Estimated by a model fitted to DFT

We ran estimated r2SCAN+rVV10 on R-3m Bi3Se4(0001) covered by Im-3m chromium(110) and found that its work of separation is 2.43 J/m².
We ran estimated r2SCAN+rVV10 on Ag(111) on ScB2(10−11) (aluminium diboride structure) (remark: this method has passed no lab check, and failed one on pairs that react) and found that its work of separation is 2.04 J/m².